La(111) [Fm-3m]/RbAlF4(001) [P4/mbm] stack
functional: ML-r2SCAN+rVV10
remark: this method failed a lab check
work of separation (WoS): 0.12 J/m²

LiH(100) [Fm-3m]/Si(110) [Fd-3m] stack
functional: ML-r2SCAN+rVV10
remark: this method failed a lab check
work of separation (WoS): 0.77 J/m²

V3Si(100) [Pm-3n]/KTaO3(110) [Pm-3m] stack
functional: ML-r2SCAN+rVV10
remark: this method failed a lab check
work of separation (WoS): 2.01 J/m²

NbGa3(001) [I4/mmm]/TiTe2(0001) [P-3m1] stack
functional: ML-r2SCAN+rVV10
remark: this method failed a lab check
work of separation (WoS): 1.02 J/m²

P6/mmm YSi2(10-10) on P-6m2 WC(10-10)
functional: ML-r2SCAN+rVV10
remark: this method failed a lab check
work of separation (WoS): 3.21 J/m²

YZn(110) [Pm-3m]/SrNb2O6(010) [P2_1/c] stack
functional: ML-r2SCAN+rVV10
remark: this method failed a lab check
work of separation (WoS): 1.92 J/m²

TaC(100) [Fm-3m]/CuInSe2(110) [I-42d] stack
functional: ML-r2SCAN+rVV10
remark: this method failed a lab check
work of separation (WoS): 0.89 J/m²

I-42m Ag2BaGeS4(100) on F-43m BeSe(110)
functional: ML-r2SCAN+rVV10
remark: this method failed a lab check
work of separation (WoS): 0.41 J/m²

TmOI(001) [P4/nmm]/Sr3Ti2O7(001) [I4/mmm] stack
functional: ML-r2SCAN+rVV10
remark: this method failed a lab check
work of separation (WoS): 0.31 J/m²

R-3 ZnPtF6(01-12) on Fd-3m Si(110)
functional: ML-r2SCAN+rVV10
remark: this method failed a lab check
work of separation (WoS): 2.74 J/m²

Cu(100) [Fm-3m]/Sr3Sn2O7(100) [Cmcm] stack
functional: ML-r2SCAN+rVV10
remark: this method failed a lab check
work of separation (WoS): 0.87 J/m²

Ba2Nb5O9(001) [P4/mmm]/CdZnTe2(001) [P-4m2] [zincblende (100)] stack
functional: ML-r2SCAN+rVV10
remark: this method failed a lab check
work of separation (WoS): 0.84 J/m²